Within ML-r²SCAN+rVV10, amorphous Sb49Zn32Si19 oxide (remark: a learned potential made the glass) is found to have a Young's modulus E of 82 GPa.
A Si dopant on a Ga site in magnesium gallium oxide (MgGa2O4) (P4_122) was studied in ML-r²SCAN with HSE06 band edges (remark: further charges may be stable), where its trap level Et − Ev (0/-1) equals 5.00 eV.
a-Ta0.63Si0.37OxNy (N/(N+O) = 0.47) was studied in ML-r²SCAN+rVV10 (remark: a learned potential made the glass), where its Young's modulus E equals 134 GPa.
Within ML-r²SCAN+U, EuRa2SbO6 (Fm-3m) is found to have a modulus of elasticity in shear of 75 GPa.
europium nickel plutonium telluride (EuNiPuTe3) (P2_1/m) was studied in ML-HSE06 hybrid DFT, where its estimated Eg equals 0.00 eV.
Within ML-r2SCAN meta-GGA, the crystalline TaZrN2/a-Al2O3 interface (remark: a learned potential made the glass; this method failed a lab check) is found to have an EWF of 4.53 eV.
The (3 1 1) facet of Au-Cd-Zn compound AuCd2Zn (Fm-3m) was studied in ML-r2SCAN meta-GGA, where its vacuum work function equals 4.17 eV.
Within ML-r²SCAN+rVV10, the (311) surface of Cu2SiTe3 (Cmc21) is found to have a VBM depth below vacuum of 4.84 eV.